# ML estimates for known or invented materials (not first-principles results)

Q: What does ML-r2SCAN+rVV10 with HSE06 band edges give for NbN(100)/monolayer antimonene (remark: this method failed a lab check)?
A: The ΦBn is 0.5 eV.